{"formula": "GaZrTaO6", "sg": "#150", "xc": "ML-r2SCAN", "net magnetic moment μ [μB/atom]": 0.000}
{"formula": "Sr4Ta2O9", "sg": "#165", "case": "at T = 300 K", "xc": "ML-r2SCAN+U", "ω at 90% κ_ph accumulation [cm⁻¹]": 154}
{"formula": "AlReW2O8", "sg": "#13", "xc": "ML-r2SCAN+U and HSE06", "ε_ionic": 10.7}
{"formula": "PrMnGeO5", "sg": "#2", "xc": "ML-r2SCAN+U", "energy distance to the next-lowest conduction band with the same spin orientation [eV]": 1.08}